To the reader: each result here is what a machine-learned model estimates the named functional would give, not a calculation or measurement. Some random noise has been added.

If you need the defect-pair binding energy for a complex of Mn at a site normally held by Si and the W_Si substitutional defect at nearest-neighbour separation in SiGe, ordered as zinc blende (the real alloy is random) (remark: all defects neutral), ML-estimated HSE06 gives about 0.5 eV.
For an extra Ti atom between lattice sites bound to a complex of one vacancy and one Zn on adjoining lattice sites in Ge (Fd-3m), the neutral-interstitial binding energy expected from ML-estimated HSE06 is 3.11 eV.
For the 1NN complex of the Ta-on-Ge substitution with H at a site normally held by Ge in SiGe, the pair dissociation energy (energy needed to split the neutral pair into isolated neutral defects) expected from ML-estimated HSE06 is about 2.04 eV.
With the ML-estimated HSE06 functional, the pair binding energy (neutral charge states, negative if unbound) for the first-neighbour pair formed by one C atom in an interstitial position and a single In atom replacing Si in Si (Fd-3m) works out to 1.0 eV.
For the capture energy (drop in energy on adding one neutral interstitial to the neutral cluster) of the vacancy-dopant cluster As2V in Ge (Fd-3m) after capturing one Zn atom in an interstitial position, ML-estimated HSE06 yields 4.7 eV.
Going by ML-estimated HSE06, the interstitial-to-cluster binding energy for the dopant-decorated vacancy Te2V in Si (Fd-3m) after capturing an interstitial Fe atom (remark: all defects neutral) should be 2.14 eV.
Method: ML-estimated HSE06; property: pair stabilization energy (energy saved by combining two neutral defects into a neutral complex); structure: a complex of an extra F atom between lattice sites and one vanadium atom in an interstitial position at nearest-neighbour separation in Ge (Fd-3m); value: 1.1 eV.
With ML-estimated HSE06, the interstitial detachment energy (cost of moving the added interstitial far from the cluster, all species neutral) for interstitial Ru added to the Te4V complex in germanium is 1.31 eV.
